Values estimated by a neural network for possibly hypothetical materials:

ML-PBEsol run on AuPd2As2 [I4/mmm], (103) surface finished: work function = 4.8 eV
ML-r2SCAN run on CaMg5N4 [I-4, #82], neutral N vacancy defect (v_N), N-rich regime finished: formation energy = 3.6 eV